ML-r2SCAN+rVV10 predicts that non-crystalline B–Si–O–N (26.5 at.% B, 14.2 at.% Si, 41.5 at.% O and 17.8 at.% N) (remark: a learned potential made the glass) has a mass density of 2.09 g/cm3.

ML-r2SCAN with HSE06 band edges predicts that the TiP/ZnO(0001) contact (remark: this method failed a lab check) has a Schottky barrier Φ_n of -0.76 eV.

ML-r²SCAN predicts that Na6In2Hg3Ge5Se14 (P2/c, No. 13) has an estimated energy gap of 1.00 eV.

ML-r²SCAN gives PbScO3 (Pm-3m, No. 221) a formation energy from the elements of -2.28 eV per atom.

ML-r2SCAN+rVV10 with HSE06 band edges gives Fe at the Sr position (FeSr) in SrTe (Fm-3m, No. 225) (in the growth that favours it most) (remark: further charges may be stable) a midgap formation energy of 1.71 eV.

ML-r²SCAN predicts that the (013) surface plane of YPdAl (Imma, No. 74) has a work function of 3.54 eV.

ML-r²SCAN gives LaY3Mg2C4 (P3, No. 143) a room-temperature resistivity of 88 μΩ-cm.

ML-r²SCAN predicts that Ta and W on each other's sites in W5Ta3 (I4/mcm) (charge: 0) has a site-exchange energy for two neighboring atoms of -0.07 eV.

ML-r²SCAN predicts that SmNbO4 (C2/c, No. 15) has a high-frequency dielectric constant of 4.50.

ML-r2SCAN+U, with HSE06's ε∞ gives Ni2Cu(PO4)2 (P2_1/c, No. 14) a static dielectric constant of 6.6.

ML-HSE06 gives NaGd2Mn2V3Te11 (P4mm, No. 99) an estimated energy gap of 0.00 eV.

ML-r²SCAN gives ordered K0.75Li0.25CN (R3c, No. 161) a high-frequency dielectric constant of 2.18.

ML-r²SCAN gives the (111) surface plane of BaRhPdSb2 (P4/nmm, No. 129) a surface energy γ of 0.80 J/m².

ML-r²SCAN predicts that Ni3PtGe4 (P2_1/m, No. 11) (remark: without LO-TO splitting) has an ω_max(Γ) of 282 cm^-1.

ML-RPBE predicts that the (010) surface plane of CuBaF4 (Cmmm, No. 65) has a DFT-RPBE CH3 adsorption energy of 1.26 eV.

ML-r2SCAN and HSE06 gives LiBC2O4F2 (Cmcm, No. 63) a static dielectric constant of 3.69.

ML-HSE06 predicts that CaZn2F12 (P-4m2, No. 115) has a high-frequency dielectric constant of 2.64.

ML-r²SCAN predicts that a neutral vacancy on the O sublattice (VO) in Pr7InNb8O32 (C2, No. 5) (O-rich) has an energy of formation of 4.90 eV.

ML-r2SCAN+rVV10 gives the (001) surface plane of LiZn2InTe4 (I-42m, No. 121) an ionisation energy of 5.45 eV.

ML-HSE06 gives the (100) surface of Li3ErI6 (C2) (from the bulk band edges) (remark: 4f levels left out) an ionisation energy of 7.05 eV.

ML-r2SCAN+rVV10 gives Ba2Pt4AgBi3 (P-4m2, No. 115) an estimated energy gap of 0.00 eV.

ML-r2SCAN+rVV10 predicts that non-crystalline BiGeTeSe (atomic ratio Bi:Ge:Te:Se = 18:37:26:19) (remark: a learned potential made the glass) has a Young's modulus (Y) of 28.3 GPa.

ML-r2SCAN+rVV10 gives Sr2LaAlN (P4/mmm, No. 123) an estimated energy gap of 0.00 eV.

ML-r2SCAN+rVV10 gives Se14H8O2 (P2_1/c, No. 14) an estimated energy gap of 1.76 eV.

ML-r2SCAN on a learned potential's paths predicts that Mg diffusing interstitially in MgSnGeO5 (P-1, No. 2) (ion charge: 2, path: the easiest) has a migration energy barrier of 0.91 eV.

ML-r2SCAN with HSE06 band edges predicts that the CaGe/GaSb(110) contact (remark: this method failed a lab check) has a Schottky barrier Φ_n of 0.23 eV.

ML-r²SCAN predicts that largely disordered Pt3Sr on amorphous ZrO2 with 2 O/nm² between them (remark: a learned potential made the glass; this method failed a lab check) has an EWF of 4.51 eV.

ML-r²SCAN gives MnHf2S6 (P6/mmm, No. 191) a shear modulus of elasticity of 20.2 GPa.

ML-HSE06 gives SrY2WO7 (P2_1/c, No. 14) a high-frequency dielectric constant of 4.02.

ML-HSE06 + SOC gives an Al0.6875Ga0.3125P0.0625Sb0.9375/In0.6875Al0.25Ga0.0625As0.6875Sb0.3125 heterostructure grown on InAs(110) (remark: this method failed a lab check) a conduction band offset of In0.6875Al0.25Ga0.0625As0.6875Sb0.3125 with respect to Al0.6875Ga0.3125P0.0625Sb0.9375 of -0.92 eV.

ML-r²SCAN gives BaSb5 (Pnma, No. 62) a plasma energy of 2.92 eV.

ML-r2SCAN+rVV10 gives the (001) surface of Rb2HfF6 (C2/c) a surface energy γ of 0.40 J/m².